Predictions of a model fitted to DFT (not first-principles results):

lead-molybdenum-boron glass (82 at.% Pb, 10 at.% Mo and 8 at.% B) by ML-r2SCAN (remark: a learned potential made the glass) → density 8.58 g cm⁻³
cubic Y4As3 in I-43d, As–Y antisite pair, charge: 0 by ML-r2SCAN+rVV10 → E_f (close antisite pair) 5.50 eV